## Mg2NiSn2 in C2/m
ML-r2SCAN results
intraband plasma frequency: 4.85 eV

## Y$_{5}$S$_{2}$N$_{2}$O in No. 189
ML-r2SCAN results
ħω_p (r²SCAN): 3.23 eV